A fitted model's guesses for materials that may not exist.

[ML-r2SCAN] MnNbHf in Imma: bulk modulus = 118 GPa
[ML-r2SCAN+rVV10] ordered Ba₀.₂₅Sr₂Ca₀.₇₅P₂ in P1: shear modulus = 23.5 GPa
[ML-r2SCAN] Ba3CrN3 in P63/m (remark: without LO-TO splitting): top optical phonon = 814 cm⁻¹
[ML-HSE06] Al₄Si₄Pb₅Se₃O₂₅ in C2: predicted band gap = 4.45 eV
[ML-r2SCAN] TiZrBi₂O₇ in P1: mean electron mass = 1.13 electron masses
[ML-r2SCAN+rVV10 with HSE06 band edges] wurtzite-stannite Cu₂MgSiS₄ (010)/SiO₂ (110) [I-42d] heterojunction: valence offset (film less substrate) = 3.65 eV
[ML-r2SCAN+rVV10] Ga₄Se₂₆Si₅Te₆₅ glass (remark: a learned potential made the glass): formation energy = -0.01 eV/atom
[ML-r2SCAN+U] YFeO₃ (yttrium orthoferrite) in Pnma, (001) face, from the bulk band edges: ionization potential = 5.67 eV
[ML-HSE06] Al₂BiSbO₆ in P4/m, (121) face, from the bulk band edges: ionization potential = 6.88 eV
[ML-r2SCAN with HSE06 band edges] BeGeN₂ in I-42d, O_N defect (remark: further charges may be stable): transition level above valence band (0/-1) = 3.86 eV
[ML-r2SCAN+rVV10] V(110) on Zr-ended ZrB2(0001) (aluminium diboride structure) (remark: this method failed a lab check): work of separation = 4.47 J/m²
[ML-r2SCAN] SiO₂/HfO₂ (amorphous, oxide dipole layer with Cs/Hg = 75/25) (remark: a learned potential made the glass; this method failed a lab check; the HfO2 is largely crystalline): threshold shift = -1.995 V